Values estimated by a neural network for materials that may not exist (not first-principles results):

compound  method  remark  work of separation [J/m²]
Rh(111) on TaN(001) (rock salt structure)  ML-r2SCAN+rVV10  this method failed a lab check  4.30
Na(110)–MgF2(100) interface  ML-r2SCAN+rVV10  this method failed a lab check  0.28